Values estimated by a neural network for possibly hypothetical materials (not simulated directly)

Task: estimate the ML-r²SCAN+rVV10 result for ordered Mg0.4Zn0.6Te [#5] (remark: without LO-TO splitting).
Answer: top zone-centre optical mode 269 cm^-1